Learned estimates of DFT results for real and hypothetical materials (not first-principles results).

amorphous S39Ga18Se43 by ML-r2SCAN+rVV10 (remark: a learned potential made the glass) => energy of formation from the elements -0.21 eV/atom
amorphous Fe45Ti29Sr26 oxide by ML-r2SCAN+rVV10 (remark: a learned potential made the glass) => energy of formation from the elements -2.84 eV/atom
amorphous Si67Mg33 oxynitride with 13% N by ML-r2SCAN+rVV10 (remark: a learned potential made the glass) => energy of formation from the elements -2.70 eV/atom
amorphous Mg73Zn27 oxynitride with 35% N by ML-r2SCAN+rVV10 (remark: a learned potential made the glass) => energy of formation from the elements -1.73 eV/atom
amorphous Al47Nb25Hf15Mg13 oxide by ML-r2SCAN+rVV10 (remark: a learned potential made the glass) => energy of formation from the elements -3.17 eV/atom
amorphous Ti36Zr34Al30 oxide by ML-r2SCAN+rVV10 (remark: a learned potential made the glass) => energy of formation from the elements -3.41 eV/atom
amorphous Sb28Ge6Ag12Se54 by ML-r2SCAN+rVV10 (remark: a learned potential made the glass) => energy of formation from the elements -0.15 eV/atom
a-(CaO)<sub>0.56</sub>(SiO<sub>2</sub>)<sub>0.44</sub> by ML-r2SCAN+rVV10 (remark: a learned potential made the glass) => energy of formation from the elements -3.24 eV/atom
amorphous Si37Ca26Y22B15 oxide by ML-r2SCAN+rVV10 (remark: a learned potential made the glass) => energy of formation from the elements -3.25 eV/atom
a-Ge<sub>20</sub>As<sub>56</sub>Te<sub>18</sub>Se<sub>6</sub> by ML-r2SCAN+rVV10 (remark: a learned potential made the glass) => energy of formation from the elements 0.08 eV/atom
a-B<sub>19</sub>C<sub>65</sub>N<sub>9</sub>H<sub>7</sub> (at.%, mass density 2.647 g cm⁻³) by ML-r2SCAN+rVV10 (remark: a learned potential made the glass) => energy of formation from the elements 0.28 eV/atom
amorphous Zr74La26 oxynitride with 43% N by ML-r2SCAN+rVV10 (remark: a learned potential made the glass) => energy of formation from the elements -2.78 eV/atom
amorphous Mg93Ta7 oxynitride with 54% N by ML-r2SCAN+rVV10 (remark: a learned potential made the glass) => energy of formation from the elements -1.68 eV/atom
amorphous Ni<sub>50</sub>Al<sub>17</sub>B<sub>33</sub> alloy by ML-r²SCAN (remark: a learned potential made the glass) => energy of formation from the elements -0.25 eV/atom
a-(TeO<sub>2</sub>)<sub>0.76</sub>(Bi<sub>2</sub>O<sub>3</sub>)<sub>0.129</sub>(B<sub>2</sub>O<sub>3</sub>)<sub>0.041</sub>(ZrO<sub>2</sub>)<sub>0.07</sub> by ML-r2SCAN+rVV10 (remark: a learned potential made the glass) => energy of formation from the elements -1.39 eV/atom
amorphous Zr8Se43Sb49 by ML-r2SCAN+rVV10 (remark: a learned potential made the glass) => energy of formation from the elements -0.26 eV/atom